Estimated by a model fitted to DFT

ML-HSE06 gives interstitially diffusing Cr, q = +3 in SiGe, ordered as zinc blende (the real alloy is random) an energy barrier for diffusion (excluding formation) of 1.21 eV.